Estimated by a model fitted to DFT

| compound | symmetry | system | functional | remark | distance of the +1/0 level below the conduction band [eV] |
|---|---|---|---|---|---|
| Si2N2O | Cmc21 | complex of As in place of one Si atom and Sc substituting for Si | surrogate HSE06 | shallow levels aren't counted | 6.25 |